# Properties predicted by machine learning for materials that may not exist

At the ML-r2SCAN+rVV10 level, Ir2PdTe6 (space group P-31m, #162) shows an interband ε2 (1.25 eV) of 25.
According to ML-r²SCAN, Mn2PPt (space group P21/m, #11) has an interband ε2 (1.25 eV) of 24.